Formula  Symmetry  System  Theory  Remark  (+/0) defect level above the top of the valence band [eV]
BiAl3N4  #6  nitrogen monovacancy  ML-r2SCAN with HSE06 band edges  further charges may be stable  2.06